Machine-learning estimates, not calculations

zinc-blende CdTe, Ga_Cd-W_Cd pair | ML-predicted HSE06 (remark: shallow levels aren't counted) | transition level for +3/+2 relative to the VBM: 0.41 eV
diamond cubic Si (Fd-3m), Mg_Si substitutional defect adjacent to the Sn_Si substitutional defect | estimated HSE06 (remark: shallow levels aren't counted) | energy of the 0/-1 transition above the valence band top: 0.69 eV
Ga2O3 (C2/m), Co migration by the interstitial mechanism, β-phase, charge 0 | ML-r2SCAN | diffusion barrier: 0.07 eV
beta-Si3N4 (P63/m), Sc_Si-Sr_Si pair | estimated HSE06 (remark: shallow levels aren't counted) | ε(+1/0) measured down from the conduction band edge: 5.17 eV
tetragonal SrTiO3, Re replacing a Sr atom paired with Re at a Ti site | estimated HSE06 (remark: shallow levels aren't counted) | transition level above valence band (+7/+6): 0.95 eV
litharge-type SnO, nearest-neighbor pair of a carbon atom occupying a tin site and silver at a tin site | ML-estimated HSE06 | binding energy for E_F pinned at mid-gap: 0.74 eV
ZnS (F-43m), Ta migration by the vacancy mechanism, zinc-blende, on Zn's site, paired with a vacancy of Zn, charge -1 | estimated HSE06 | kinetic barrier to long-range diffusion: 1.76 eV
4H-SiC, nearest-neighbour configuration of one F atom in an interstitial position and an extra Co atom between lattice sites | surrogate HSE06 | binding energy associated with Co_i(0) + F_i(-1) → Co_i–F_i(-1): 0.54 eV
monoclinic ZrO2, W at a Zr site beside B at a Zr site | surrogate HSE06 | binding energy when E_F lies at the conduction band's bottom: 0.15 eV
wurtzite GaN, Na at an interstitial site directly beside the Ti-on-Ga substitution | ML-predicted HSE06 | E_B (neutral): 0.17 eV
diamond (C), Ga atom occupying a C site next to Mg substituting for C | ML-predicted HSE06 (remark: shallow levels aren't counted) | 0/-1 level relative to the VBM: 1.68 eV
cubic InP (F-43m), Hf on In's site next to O on P's site | surrogate HSE06 (remark: shallow levels aren't counted) | E(+1/0) − E_VBM: 0.97 eV
BN (F-43m), Mo substituting for B next to Nb in place of one B atom | ML-predicted HSE06 (remark: shallow levels aren't counted) | thermodynamic +3/+2 level above the valence band: 1.71 eV
InGaAs2 (P-4m2), Sn migration by the interstitial mechanism, ordered zinc-blende, charge 0 | ML-HSE06 | rate-limiting migration barrier: 0.56 eV
monoclinic HfO2, Al_i^+1 | ML-estimated r2SCAN | rate-limiting migration barrier: 2.65 eV
wurtzite AlN (P63mc), As_N-H_i complex | ML-estimated HSE06 | binding energy when E_F lies at the conduction band's bottom: 0.28 eV